ML estimates for possibly hypothetical materials (not simulated directly)

ML-HSE06 + SOC run on In0.625Ga0.375As/Al0.5Ga0.5As0.5Sb0.5 heterojunction on a (001) GaSb substrate (remark: this method failed a lab check) finished: VBO (In0.625Ga0.375As relative to Al0.5Ga0.5As0.5Sb0.5) = -0.09 eV
ML-HSE06 + SOC run on CdTe/In0.9375Al0.0625As0.8125P0.1875 heterojunction on a (001) CdTe substrate (remark: this method failed a lab check) finished: VBO (CdTe relative to In0.9375Al0.0625As0.8125P0.1875) = -0.32 eV
ML-HSE06 + SOC run on In0.8125Al0.125Ga0.0625P/In0.4375Al0.1875Ga0.375As heterojunction on a (001) InP substrate (remark: this method failed a lab check) finished: VBO (In0.8125Al0.125Ga0.0625P relative to In0.4375Al0.1875Ga0.375As) = -0.37 eV
ML-HSE06 + SOC run on InAs0.875Sb0.125/In0.5Al0.5As heterojunction on a (110) In0.25Ga0.75As substrate (remark: this method failed a lab check) finished: VBO (InAs0.875Sb0.125 relative to In0.5Al0.5As) = 0.68 eV
ML-HSE06 + SOC run on Al0.5Ga0.5Sb/Hg0.4375Cd0.0625Mg0.5S0.4375Te0.5625 heterojunction on a (110) GaAs substrate (remark: this method failed a lab check) finished: VBO (Al0.5Ga0.5Sb relative to Hg0.4375Cd0.0625Mg0.5S0.4375Te0.5625) = 1.01 eV
ML-HSE06 + SOC run on In0.125Ga0.875As0.25P0.75/Al0.8125Ga0.1875As0.125P0.875 heterojunction on a (001) Al0.75Ga0.25As substrate (remark: this method failed a lab check) finished: VBO (In0.125Ga0.875As0.25P0.75 relative to Al0.8125Ga0.1875As0.125P0.875) = 0.47 eV
ML-HSE06 + SOC run on In0.1875Ga0.8125As0.9375P0.0625/In0.5625Ga0.4375As on InP(001) (remark: this method failed a lab check) finished: VBO (In0.1875Ga0.8125As0.9375P0.0625 relative to In0.5625Ga0.4375As) = 0.09 eV
ML-HSE06 + SOC run on In0.6875Ga0.3125As/Cd0.125Mg0.875Se heterojunction on a (110) ZnSe0.75Te0.25 substrate (remark: this method failed a lab check) finished: VBO (In0.6875Ga0.3125As relative to Cd0.125Mg0.875Se) = 1.75 eV